A fitted model's guesses for real and hypothetical materials (not calculations):

ML-DFT-r2SCAN predicts that orthorhombic AlTcTa14 (space group Cmmm) has a reflectance (550 nm) of 53.8 %.
ML-DFT-r2SCAN predicts that orthorhombic Pd6La2P3 (space group Fddd) has a resistivity times mean free path along worst axis of 41.3 ×10⁻¹⁶ Ω m².
ML-r2SCAN+rVV10 shifted to the HSE06 gap predicts that monoclinic In5AgSe8 (space group C2) has a birefringence at 589 nm of 0.094.
ML-DFT-r2SCAN predicts that hexagonal V6Nb14B19 (space group P6/mmm) has a magnetic moment of 0.000 μB/atom.